Machine-learning estimates, not calculations

film of orthorhombic YGe(010) on hexagonal C(0001) by ML-estimated r²SCAN+rVV10 -> work of separation (WoS) 0.75 J/m²
film of cubic DyH₂(111) on rhombohedral Ni₃C(112̄3) by ML-estimated r²SCAN+rVV10 -> work of separation (WoS) 2.95 J/m²
film of tetragonal Ta₂Si(101) on WC-type ZrTe(101̄0) by ML-estimated r²SCAN+rVV10 -> work of separation (WoS) 1.51 J/m²
film of fcc Ag(100) on cubic NaBr(100) by ML-estimated r²SCAN+rVV10 (remark: this method failed a lab check: work of separation) -> work of separation (WoS) 0.43 J/m²